Surrogate-model predictions for real and hypothetical materials (not simulated directly)

Formula	Space group	Case	Theory	Remark	Result
MoGe$_{2}$Se$_{7}$	C2, #5	-	ML-r²SCAN	-	heat of formation -0.3 eV per atom
Ta-Rh-Sc compound TaRh$_{6}$Sc$_{5}$	P2/m, #10	(001) surface plane	ML-RPBE	-	DFT-RPBE adsorption energy E$_{ads}$ of S -2.3 eV
Co-Cu-Al compound CoCu$_{2}$Al$_{8}$	C2/m, #12	-	ML-r²SCAN	-	intraband plasma frequency 4.9 eV
K$_{2}$ZrN$_{6}$H$_{12}$	R$\bar{3}$c, #167	vacancy on the potassium sublattice, optimal growth conditions for forming the defect	ML-r2SCAN with HSE06 band edges	further charges may be stable	energy of defect formation with the Fermi level at the gap centre 1.1 eV